Estimated by a model fitted to DFT

{"compound": "hexagonal Co(10-10)/hexagonal MoTe₂(0001) stack", "method": "ML-estimated r2SCAN+rVV10", "remark": "this method failed a lab check: work of separation", "work of separation [J/m²]": 1.1}
{"compound": "V₃Sn(110)/SrSn(010) stack", "method": "ML-estimated r2SCAN+rVV10", "work of separation [J/m²]": 1.9}
{"compound": "PdSb₂(111)/WC(10-10) stack", "method": "ML-estimated r2SCAN+rVV10", "work of separation [J/m²]": 2.4}
{"compound": "Pnma NiGe(011) on P-3m1 Rb2PtC2(10-10)", "method": "ML-estimated r2SCAN+rVV10", "remark": "this method failed a lab check: work of separation", "work of separation [J/m²]": 0.7}
{"compound": "C2/c Pd5B2(100) on I4/mcm Ta5Si3(110)", "method": "ML-estimated r2SCAN+rVV10", "work of separation [J/m²]": 4.2}
{"compound": "CuZn(110) on top of RuB₂(110)", "method": "ML-estimated r2SCAN+rVV10", "remark": "this method has passed no lab check, and failed one on pairs that react", "work of separation [J/m²]": 3}
{"compound": "Ta₂C(01-11)/Ti₂AlN(10-10) stack", "method": "ML-estimated r2SCAN+rVV10", "work of separation [J/m²]": 2.2}
{"compound": "MgAu(110)/SrZn₂P₂(0001) stack", "method": "ML-estimated r2SCAN+rVV10", "remark": "this method failed a lab check: work of separation", "work of separation [J/m²]": 1.1}
{"compound": "PtAl(111)/Co₂FeAl(111) stack", "method": "ML-estimated r2SCAN+rVV10", "work of separation [J/m²]": 4.7}
{"compound": "Fm-3m Co2FeAl(100) on I41/amd YSi2(001)", "method": "ML-estimated r2SCAN+rVV10", "work of separation [J/m²]": 5.4}
{"compound": "Sr(111) on top of baddeleyite-structured HfO₂(001)", "method": "ML-estimated r2SCAN+rVV10", "remark": "this method failed a lab check: a work of adhesion's change between two substrates", "work of separation [J/m²]": 1.5}
{"compound": "RhTe(10-10)/InGaP₂(100) [zincblende (110)] stack", "method": "ML-estimated r2SCAN+rVV10", "remark": "this method failed a lab check: work of separation", "work of separation [J/m²]": 1.3}
{"compound": "Al₃Sc(111) on top of CaCO₃(10−14)", "method": "ML-estimated r2SCAN+rVV10", "remark": "this method failed a lab check: a work of adhesion's change between two substrates", "work of separation [J/m²]": 0.7}
{"compound": "Ba₃SnO(110)/YAlO₃(001) stack", "method": "ML-estimated r2SCAN+rVV10", "remark": "this method failed a lab check: work of separation", "work of separation [J/m²]": 0.7}
{"compound": "CaPtF₆(01-12)/ZnO(11-20) stack", "method": "ML-estimated r2SCAN+rVV10", "work of separation [J/m²]": 1}
{"compound": "ZnGa₂S₄(100)/Mg₂NF(101) stack", "method": "ML-estimated r2SCAN+rVV10", "work of separation [J/m²]": 0.4}
{"compound": "La(111) on TiSi(001) (FeB structure)", "method": "ML-estimated r2SCAN+rVV10", "remark": "this method has passed no lab check, and failed one on pairs that react", "work of separation [J/m²]": 2.5}
{"compound": "I4/m Nb4N5(100) on P6/mmm AlB2(0001)", "method": "ML-estimated r2SCAN+rVV10", "work of separation [J/m²]": 2.8}
{"compound": "RhSi(100)/Ir(111) stack", "method": "ML-estimated r2SCAN+rVV10", "work of separation [J/m²]": 4}
{"compound": "Mo(110)/Ni₃Sn₄(100) stack", "method": "ML-estimated r2SCAN+rVV10", "work of separation [J/m²]": 3.6}
{"compound": "TaS₂(0001)/Tb(0001) stack", "method": "ML-estimated r2SCAN+rVV10", "work of separation [J/m²]": 3.1}
{"compound": "CuAl₂(110)/PtSe₂(0001) stack", "method": "ML-estimated r2SCAN+rVV10", "work of separation [J/m²]": 0.8}
{"compound": "Nb₃Pt(110)/Ti₃Se₄(10-10) stack", "method": "ML-estimated r2SCAN+rVV10", "work of separation [J/m²]": 2.5}
{"compound": "Ti(0001) on top of NbSi₂(0001)", "method": "ML-estimated r2SCAN+rVV10", "remark": "this method has passed no lab check, and failed one on pairs that react", "work of separation [J/m²]": 4.6}
{"compound": "TaB(001)/PtIn₂(110) stack", "method": "ML-estimated r2SCAN+rVV10", "work of separation [J/m²]": 3}
{"compound": "Ni(111)/Nb₃Ge(100) stack", "method": "ML-estimated r2SCAN+rVV10", "work of separation [J/m²]": 3.9}
{"compound": "Fm-3m LaMg3(111) on I41/amd CaCrO4(110)", "method": "ML-estimated r2SCAN+rVV10", "remark": "this method failed a lab check: work of separation", "work of separation [J/m²]": 1.9}
{"compound": "rhombohedral MoS₂(0001)/SrIn₂P₂(0001) stack", "method": "ML-estimated r2SCAN+rVV10", "work of separation [J/m²]": 0.6}
{"compound": "Ti₂AlC(0001)/Cu₂CdGeTe₄(103) stack", "method": "ML-estimated r2SCAN+rVV10", "remark": "this method failed a lab check: work of separation", "work of separation [J/m²]": 3.2}
{"compound": "Ta₂AlC(0001)/SrGa₄(112) stack", "method": "ML-estimated r2SCAN+rVV10", "work of separation [J/m²]": 3.2}
{"compound": "GdAlO₃(110)/rhombohedral Ga₂O₃(10-11) stack", "method": "ML-estimated r2SCAN+rVV10", "work of separation [J/m²]": 2.2}
{"compound": "TiH₂(101)/K₂Se(111) stack", "method": "ML-estimated r2SCAN+rVV10", "remark": "this method failed a lab check: work of separation", "work of separation [J/m²]": 0.3}